Estimated by a model fitted to DFT

Formula  Method  Remark  Interfacial work of separation [J/m2]
tetragonal Fe$_{2}$B (211) with a rock-salt NbN (100) overlayer  ML-estimated r2SCAN+rVV10  -  2.6
BaF$_{2}$ (110)–Pb (111) interface  ML-estimated r2SCAN+rVV10  this method failed a lab check: a work of adhesion's change between two substrates  0.3
trigonal BaMg$_{2}$P$_{2}$ (0001) with a tetragonal TeO$_{2}$ (110) overlayer  ML-estimated r2SCAN+rVV10  -  1.2
cubic LaPt$_{2}$ (110) with a cubic TiRu (110) overlayer  ML-estimated r2SCAN+rVV10  -  3.8